Machine-learning estimates, not calculations

HfO2 (Pca21), Lu_Hf-Mg_Hf pair by ML-HSE06 (remark: shallow levels aren't counted) → transition level above valence band (-1/-3) 1.57 eV
alpha-Al2O3 (R-3c), C on Al's site next to interstitial Mn by ML-HSE06 (remark: shallow levels aren't counted) → +5/+4 level relative to the VBM 0.22 eV
zinc-blende BAs, C on the B sublattice adjacent to Se occupying one As site by ML-HSE06 (remark: shallow levels aren't counted) → ε(+2/+1) − E_V 0.25 eV
wurtzite AlN, complex of a Hf_Al substitution and a beryllium atom at an interstitial site by ML-estimated HSE06 (remark: shallow levels aren't counted) → +1/0 thermodynamic level (from VBM) 4.64 eV
quartz-type GeO2, 1NN complex of Ca at a site normally held by Ge with a vacancy on the O sublattice by ML-estimated HSE06 (remark: shallow levels aren't counted) → -1/-2 ionization level above the VBM 4.21 eV
β-Ga2O3, single Fe atom replacing Ga directly beside As on the O sublattice by ML-predicted HSE06 (remark: shallow levels aren't counted) → +1/0 level, VBM-referenced 2.3 eV
Si2N2O (Cmc21), vacancy on the N sublattice and the In-on-Si substitution on neighbouring sites by surrogate HSE06 (remark: shallow levels aren't counted) → ε(-1/-2) − E_V 4.73 eV
baddeleyite (ZrO2), S-on-O substitution and a single Si atom replacing Zr on neighbouring sites by estimated HSE06 (remark: shallow levels aren't counted) → ε(+2/0) referenced to the valence band edge 2.08 eV